Estimated by a model fitted to DFT

ML-predicted HSE06 gives the nearest-neighbour pair of the C interstitial and a single Li interstitial in ferroelectric orthorhombic HfO2 a binding energy (positive if they attract) (C_i(-2) + Li_i(-1) → C_i–Li_i(-3)) of 0.61 eV.
surrogate HSE06 gives a complex of Fe in place of one La atom and interstitial Fe in rhombohedral perovskite LaAlO3 a fixed-charge binding energy for Fe_La(0) + Fe_i(+2) → Fe_La–Fe_i(+2) of 1.18 eV.
ML-estimated HSE06 gives the Sc_Ti-Sn_Sr pair in tetragonal SrTiO3 (remark: shallow levels aren't counted) a +1/-1 transition level relative to the CBM (downward) of 0.73 eV.
ML-estimated HSE06 predicts that a nearest-neighbor pair of substitutional Zn on the Zr sublattice and Ga in place of one Hf atom in HfZrO4 in Pc (an ordered alloy) has an energy released by the reaction Ga_Hf(0) + Zn_Zr(0) → Ga_Hf–Zn_Zr(0) of 0.91 eV.
ML-estimated HSE06 predicts that a P_Al substitution beside lithium in place of one aluminum atom in wurtzite AlN has a pair binding energy for a Fermi level at the conduction band's bottom of -0.79 eV.
ML-predicted r2SCAN gives Mg atom at an interstitial site in the 0 charge state in GaAs (zinc-blende) an activation energy for migration of 1.16 eV.
ML-estimated HSE06 gives S on O's site next to interstitial Cu in monoclinic ZrO2 (remark: shallow levels aren't counted) a +4/+2 thermodynamic level (from VBM) of 1.52 eV.
ML-r2SCAN predicts that vacancy-assisted I on N sites (with V_N) [-1] in BN (hexagonal) has a diffusion barrier of 5.59 eV.
ML-predicted HSE06 predicts that Ru substituting for Ge adjacent to a single O atom replacing Si in zinc-blende SiGe in F-43m (an ordered alloy) has an energy released by the reaction O_Si(+1) + Ru_Ge(+1) → O_Si–Ru_Ge(+2) of 1.28 eV.
surrogate HSE06 predicts that a complex of a Na interstitial and interstitial Te in zinc-blende ZnTe has a binding energy evaluated at the conduction band's bottom of 0.25 eV.
ML-HSE06 predicts that F on C's site next to O on C's site in 4H-SiC in P63mc (remark: shallow levels aren't counted) has a ε(0/-1) above the valence band maximum of 2.87 eV.
ML-estimated HSE06 predicts that a F_i interstitial next to a Ni interstitial in alpha-Al2O3 in R-3c has a Fermi-level-dependent binding energy at the conduction band's bottom of 0.16 eV.
ML-estimated HSE06 gives a single Co interstitial with a vacancy on the In sublattice as its nearest neighbour in bixbyite In2O3 in Ia-3 (remark: shallow levels aren't counted) a ε(+2/+1) − E_V of 1.06 eV.
surrogate HSE06 predicts that the 1NN complex of the Li_i defect with the C_Si substitutional defect in alpha-quartz SiO2 in P3221 (remark: shallow levels aren't counted) has an energy of the +2/+1 transition below the conduction band bottom of 7.72 eV.
ML-predicted HSE06 gives the As_Be-Y_Be complex in wurtzite BeO a fixed-charge binding energy for As_Be(+3) + Y_Be(+1) → As_Be–Y_Be(+4) of -2.01 eV.
estimated HSE06 predicts that C on Sn's site next to interstitial Ni in rutile SnO2 in P42/mnm has a binding energy with pair and constituents neutral of 1.88 eV.
ML-HSE06 predicts that the 1NN complex of Cu at an interstitial site with a single P atom replacing C in diamond has a Fermi-level-dependent binding energy at the conduction band's bottom of 1.67 eV.
surrogate r2SCAN gives the interstitial N atom with charge -1 in orthorhombic YF3 a migration barrier of 0.89 eV.
estimated HSE06 predicts that the first-neighbour pair formed by a single Mo atom replacing Sn and the As_Sn substitutional defect in romarchite (SnO) has a fixed-charge binding energy for As_Sn(-1) + Mo_Sn(+1) → As_Sn–Mo_Sn(0) of 0.48 eV.
surrogate HSE06 gives Ca on Ga's site next to Sr on Ga's site in wurtzite GaN (remark: shallow levels aren't counted) a thermodynamic 0/-1 level above the valence band of 0.71 eV.
ML-HSE06 predicts that the 1NN complex of the As_Ti substitutional defect with As occupying one Ti site in anatase TiO2 in I41/amd (remark: shallow levels aren't counted) has a 0/-2 level, VBM-referenced of 3.43 eV.
estimated r2SCAN gives interstitial Re in the +1 charge state in Si in Fd-3m (diamond-cubic) a migration barrier of 1.66 eV.
ML-estimated HSE06 predicts that a nearest-neighbor pair of a Ge_Zn substitution and Cl substituting for S in zinc-blende ZnS (remark: shallow levels aren't counted) has a transition level for +1/-1 relative to the VBM of 3.34 eV.
ML-HSE06 gives the Si_Zn-C_i complex in wurtzite ZnO (remark: shallow levels aren't counted) a transition level above valence band (+2/+1) of 2.46 eV.
ML-HSE06 gives Mg on the Ge site paired with S substituting for O in rutile GeO2 (remark: shallow levels aren't counted) a -1/-2 thermodynamic level (from VBM) of 2.05 eV.
surrogate HSE06 predicts that the interstitial Mn atom, q = +1 in rhombohedral LiTaO3 has a kinetic barrier to long-range diffusion of 1.15 eV.
ML-HSE06 gives Si on Mo's site next to a vacancy of Mo in bulk 2H-MoS2 a binding energy (positive if they attract) (Si_Mo(-1) + v_Mo(-1) → Si_Mo–v_Mo(-2)) of 0.93 eV.
ML-predicted HSE06 predicts that Re substituting for Ga directly beside a vacancy on the Ga sublattice in monoclinic Ga2O3 has a pair binding energy at total charge -1 of 2.7 eV.
ML-predicted r2SCAN gives Zn_C with a neighbouring V_C in TaC in Fm-3m (rock-salt) a long-range migration barrier of 4.02 eV.